Estimated by a model fitted to DFT

We ran ML-r2SCAN on Ge migration by the vacancy mechanism in NiSi2 in Fm-3m (fluorite-type, on Si's site, paired with a vacancy of Si) and found that its migration barrier is 1.59 eV.
We ran ML-estimated r2SCAN on vacancy-mediated As diffusion in HfO2 in P21/c (monoclinic, on O's site, paired with a vacancy of O, charge +3) and found that its energy barrier for diffusion (excluding formation) is 2.69 eV.
When the 0 state of Ru interstitial in BeO (wurtzite) is calculated with ML-predicted r2SCAN, the migration barrier is 0.98 eV.
We ran surrogate r2SCAN on Mn on N moving with a neighbouring V_N in rock-salt ZrN and found that its activation energy for migration is 3.85 eV.
We ran estimated r2SCAN on Ta(i)(+3) in zinc-blende CdTe and found that its migration barrier is 1.21 eV.
When the -2 state of vacancy-assisted Ba on Zn sites (with V_Zn) in ZnO (wurtzite) is calculated with surrogate r2SCAN, the migration barrier is 1.55 eV.
When interstitially diffusing C [-2] in GeO2 in P42/mnm (rutile) is calculated with ML-estimated r2SCAN, the hopping barrier for long-range diffusion is 1.76 eV.
When vacancy-mediated Si_As (V_As partner) with charge -2 in zinc-blende AlAs is calculated with estimated r2SCAN, the long-range migration barrier is 2.69 eV.
When Mg in interstitial configuration in the 0 charge state in Si (diamond-cubic) is calculated with ML-HSE06, the long-range migration barrier is 1.25 eV.
When Pt_Ti–V_Ti pair in TiC in Fm-3m (rock-salt) is calculated with surrogate r2SCAN, the activation energy for migration is 4.49 eV.
We ran ML-HSE06 on Ru atom at an interstitial site in charge state 0 in Ge (diamond-cubic) and found that its migration barrier is 0.74 eV.
When Na_int(+1) in ZrO2 in P21/c (monoclinic) is calculated with ML-predicted r2SCAN, the long-range migration barrier is 2.34 eV.
We ran estimated HSE06 on Ag_int in the +2 charge state in Al2O3 (θ-phase) and found that its migration barrier is 0.52 eV.
We ran ML-estimated HSE06 on the interstitial Se atom in charge state 0 in MgO in Fm-3m (rock-salt) and found that its kinetic barrier to long-range diffusion is 1.23 eV.
We ran ML-r2SCAN on mobile interstitial P with charge -1 in SiC (3C) and found that its kinetic barrier to long-range diffusion is 1.61 eV.
We ran ML-predicted r2SCAN on Sc_Zn bound to a nearest-neighbour Zn vacancy in the -1 charge state in zinc-blende ZnTe and found that its hopping barrier for long-range diffusion is 1.33 eV.
When Nb_Mo + V_Mo complex in Mo (bcc) is calculated with surrogate r2SCAN, the energy barrier for diffusion (excluding formation) is 1.49 eV.
When Cl in interstitial configuration in the 0 charge state in diamond is calculated with ML-estimated HSE06, the hopping barrier for long-range diffusion is 1.95 eV.
We ran estimated r2SCAN on P in interstitial configuration in charge state +3 in bixbyite In2O3 and found that its migration barrier is 1.65 eV.
When F hopping via vacancies in ZnSe in F-43m (zinc-blende, on Se's site, paired with a vacancy of Se, charge +3) is calculated with ML-estimated r2SCAN, the kinetic barrier to long-range diffusion is 1.59 eV.
We ran ML-estimated r2SCAN on interstitial Cu atoms carrying total charge +2 in bixbyite Sc2O3 and found that its migration barrier is 1.14 eV.
We ran surrogate r2SCAN on Cr migration by the interstitial mechanism in SiGe in F-43m (ordered zinc-blende, charge 0) and found that its migration barrier is 0.78 eV.
We ran ML-estimated r2SCAN on interstitial Ta with charge +1 in zinc-blende ZnS and found that its migration barrier is 1.08 eV.
When Br_i in the -1 charge state in SiO2 in P3221 (α-quartz) is calculated with surrogate r2SCAN, the migration barrier is 0.25 eV.
We ran ML-r2SCAN on Pt interstitial in charge state +2 in AlN in P63mc (wurtzite) and found that its diffusion barrier is 1.79 eV.
We ran ML-r2SCAN on the -1 state of N_F bound to a nearest-neighbour F vacancy in YF3 in Pnma (orthorhombic) and found that its diffusion barrier is 1.38 eV.
We ran ML-estimated r2SCAN on Pt on interstitial sites, q = 0 in zircon, ZrSiO4 and found that its migration energy is 0.63 eV.
We ran surrogate r2SCAN on the +4 state of W interstitial in Ga2O3 in C2/m (β-phase) and found that its energy barrier for diffusion (excluding formation) is 1.46 eV.
When S interstitial, q = +2 in β-Si3N4 is calculated with ML-predicted HSE06, the hopping barrier for long-range diffusion is 0.78 eV.
When vacancy-mediated C_Ti (V_Ti partner) in TiSi2 (C54) is calculated with ML-estimated r2SCAN, the diffusion barrier is 3.47 eV.
When Ta migration by the interstitial mechanism in GaSb in F-43m (zinc-blende, charge +1) is calculated with ML-estimated r2SCAN, the activation energy for migration is 1.23 eV.
When vacancy-mediated Te_O (V_O partner) [0] in bixbyite Y2O3 is calculated with ML-estimated HSE06, the rate-limiting migration barrier is 3.16 eV.